# Machine-learning estimates (not calculations)

ML-HSE06+SOC run on AlP/Ga₀.₁₈₇₅In₀.₈₁₂₅As heterojunction, pseudomorphic on In₀.₈₁₂₅Ga₀.₁₈₇₅As(001) (remark: this method failed a lab check) finished: conduction band offset (In₀.₈₁₂₅Ga₀.₁₈₇₅As relative to AlP) = -0.42 eV
ML-HSE06+SOC run on Al₀.₅In₀.₅As/In₀.₆₂₅Ga₀.₃₇₅As₀.₂₅P₀.₇₅ heterojunction, pseudomorphic on Ge(001) (remark: this method failed a lab check) finished: conduction band offset (In₀.₆₂₅Ga₀.₃₇₅As₀.₂₅P₀.₇₅ relative to In₀.₅Al₀.₅As) = -0.23 eV
ML-HSE06+SOC run on Ga₀.₆₂₅Al₀.₃₇₅As/Hg₀.₃₁₂₅Zn₀.₆₈₇₅S₀.₆₈₇₅Se₀.₃₁₂₅ heterojunction, pseudomorphic on GaP(110) (remark: this method failed a lab check) finished: conduction band offset (Hg₀.₃₁₂₅Zn₀.₆₈₇₅S₀.₆₈₇₅Se₀.₃₁₂₅ relative to Al₀.₃₇₅Ga₀.₆₂₅As) = -0.46 eV
ML-HSE06+SOC run on GaP/GaAs heterojunction, pseudomorphic on GaAs₀.₄₃₇₅P₀.₅₆₂₅(001) (remark: this method failed a lab check) finished: conduction band offset (GaAs relative to GaP) = 0.01 eV
ML-HSE06+SOC run on Ge/Ge₀.₇₁₈₇₅Si₀.₂₈₁₂₅ heterojunction, pseudomorphic on Si₀.₇₅Ge₀.₂₅(001) (remark: this method failed a lab check) finished: conduction band offset (Si₀.₂₈₁₂₅Ge₀.₇₁₈₇₅ relative to Ge) = -0.13 eV
ML-HSE06+SOC run on Ge₀.₅₃₁₂₅Sn₀.₄₆₈₇₅/Si heterojunction, pseudomorphic on Ge(110) (remark: this method failed a lab check) finished: conduction band offset (Si relative to Sn₀.₄₆₈₇₅Ge₀.₅₃₁₂₅) = -0.09 eV
ML-HSE06+SOC run on Al₀.₆₂₅In₀.₃₇₅As/In₀.₁₈₇₅Al₀.₆₈₇₅Ga₀.₁₂₅As₀.₁₂₅Sb₀.₈₇₅ heterojunction, pseudomorphic on InAs(001) (remark: this method failed a lab check) finished: conduction band offset (In₀.₁₈₇₅Al₀.₆₈₇₅Ga₀.₁₂₅As₀.₁₂₅Sb₀.₈₇₅ relative to In₀.₃₇₅Al₀.₆₂₅As) = 0.65 eV
ML-HSE06+SOC run on In₀.₂₅Ga₀.₇₅As₀.₂₅Sb₀.₇₅/InP heterojunction, pseudomorphic on InAs(001) (remark: this method failed a lab check) finished: conduction band offset (InP relative to In₀.₂₅Ga₀.₇₅As₀.₂₅Sb₀.₇₅) = -0.09 eV